Source of all values: a machine-learned model estimating the named method's output, not calculations or measurements. Some random noise has been added.

For ZrC(001) coated with Cu(111), with 1.2e15 Cl atoms per square centimetre at the boundary (remark: this method has passed no lab check, and failed one on pairs that react), the relaxed work of separation (cost per unit area of detaching the film, with the impurity on the more favourable face) expected from ML-estimated r2SCAN+rVV10 is 1.85 J/m2.
The table lists the ML-estimated r2SCAN+rVV10 relaxed work of separation (cost per unit area of detaching the film, with the impurity on the more favourable face) for Au(111) on Ti-ended TiB2(0001) with 9.0 atoms/nm² of Si between them (remark: this method has passed no lab check, and failed one on pairs that react) as 2.98 J/m2.
The predicted interfacial work of separation (both surfaces relaxed, impurity retained by the one that binds it more strongly) for the TiN(001)/CoSi(001) stack with 3.9 atoms/nm² of B between the layers (remark: not checked against measurements), using ML-estimated r²SCAN, is 1.7 J/m2.
Here the relaxed work of separation (cost per unit area of detaching the film, with the impurity on the more favourable face) for a layer of Ir(111) on a substrate of Pt-ended PtCoO2(0001) with a sheet density of 2.1e14 Al atoms per cm² sandwiched between them (remark: not checked against measurements) is given by ML-estimated r²SCAN as 4.1 J/m2.
For the Tl(0001)/CoSi(001) boundary decorated with Si at an areal density of 7.3 nm^-2 (remark: this method has passed no lab check, and failed one on pairs that react), the relaxed separation energy per unit area expected from ML-estimated r2SCAN+rVV10 is about 1.1 J/m2.
The ML-estimated r²SCAN value of the work of separation (relaxed separated slabs minus the joined interface, per unit area, with the impurity on its preferred side) for Cu(111) on MgB2(10-11) with 8.9 Mn atoms per square nanometre where the two meet (remark: not checked against measurements) is about 2.85 J/m2.
Density functional theory with ML-estimated r²SCAN puts the film-substrate work of separation (including relaxation, with the impurity remaining on the surface where it is more stable) for ZrN(110) covered first with Si at a coverage of 1.57 ML and then with Sr(001) (remark: not checked against measurements) at 1.9 J/m2.
Method: ML-estimated r2SCAN+rVV10; property: relaxed work of adhesion; structure: Ta2Si(112) covered first with an amount of F equivalent to 0.58 ML and then with Au(111) (remark: this method has passed no lab check, and failed one on pairs that react); value: about 0.6 J/m2.
Within ML-estimated r²SCAN, the impurity-modified work of separation for Ni2B(101) covered first with O at 1/4 monolayer coverage and then with TiN(001) (remark: not checked against measurements) comes to 1.04 J/m2.
